Predictions of a model fitted to DFT for known or invented materials (not first-principles results).

Formula & Functional & Electron barrier height [eV] \\
\hline
Ir(001) on ZnAl2O4(001) (spinel structure) & ML-r2SCAN+rVV10 with HSE06 band edges & 3.04 \\